Estimated by a model fitted to DFT

compound, functional, remark, work of separation [J/m²]
monoclinic Ni3Sn4(001) deposited on rhombohedral LiCoO2(10-14), estimated r²SCAN+rVV10, this method failed a lab check: work of separation, 1.41
trigonal TiTe2(0001) deposited on cubic BaS(100), estimated r²SCAN+rVV10, this method failed a lab check: work of separation, 0.38